To the reader: each result here is what a machine-learned model estimates the named functional would give, not a calculation or measurement. Some random noise has been added.

Surrogate HSE06 predicts the binding energy (positive if they attract) (between neutral defects) for Sc incorporated on the Zn sublattice neighboring Sc at an interstitial site (Sc_{Zn}–Sc_{i}) in InGaZnO4 (P2/m, an ordered alloy) to be about -0.6 eV.
Modelling the Mo_i-Pt_i complex in CuAu-I ordered In0.5Ga0.5As (ordered arrangement of the alloy atoms) with surrogate HSE06, one finds that the complex binding energy (positive = bound) for neutral pair from neutral constituents is 1.3 eV.
We consider a vacancy of O next to C on O's site in HfSiO4 (I41/amd), for which the surrogate HSE06 association energy (neutral pair from neutral constituents, positive if bound) is about 2.3 eV.
For the Ta-H pair (Ta_i–H_O) in α-quartz germania, the binding energy of the complex (energy released on pairing) for neutral pair from neutral constituents at the surrogate HSE06 level of theory is about 0.56 eV.
Question: For Va(C)–Te(C) in 3C-silicon carbide (F-43m), what is the pairing energy for neutral defects (positive if bound) in surrogate HSE06? Answer: 2.70 eV.
Modelling an extra S atom on the monolayer and a single Pt adatom in adjacent positions in the MoS2 monolayer lattice with surrogate HSE06, one finds that the pair stabilization energy (energy saved by combining two neutral defects into a neutral complex) is 2.7 eV.
Our surrogate HSE06 estimate of the binding energy (positive if they attract) (between neutral defects) for the complex formed by Mn incorporated on the Cu sublattice and the Nb interstitial in cubic Cu2O (Pn-3m) is 1.89 eV.
Entry for a complex of interstitial copper and interstitial carbon (Cuᵢ–Cᵢ) in hexagonal lanthanum oxide (P3̄m1): surrogate HSE06 E_bind (neutral pair from neutral constituents, positive if bound) = 3.82 eV.
The value we adopt for the surrogate HSE06 Eb (positive = bound) for neutral pair from neutral constituents of the vacancy–Ca complex (V_Ge–Ca_Ge) in tetragonal GeO2 is 0.8 eV.
The surrogate HSE06 prediction for the pair binding energy (neutral defects, energy cost of separating the pair) of Au on B's site next to interstitial H in cubic BAs (F-43m) is 1.57 eV.
Within the surrogate HSE06 approximation, the Eb (positive means attraction) for neutral pair from neutral constituents for the Mg_Sn-Cu_i associate in cassiterite (tin dioxide) takes the value about 3.89 eV.
Turning to a pair made of substitutional Sb on the Zr site and substitutional vanadium on the Zr site in monoclinic O2Zr, the surrogate HSE06 pair binding energy (energy cost of separating the pair) for neutral defects amounts to 1.1 eV.
The surrogate HSE06 data give the binding energy (drop in energy from two distant neutral defects to one neutral pair) for one Ru atom adsorbed on the sheet and an adsorbed Zr atom side by side in MoTe2 monolayer as -0.14 eV.
The predicted binding energy (positive if they attract) (between neutral defects) for interstitial Ni next to interstitial Ta in 3C-SiC (F-43m), using surrogate HSE06, is 2.0 eV.
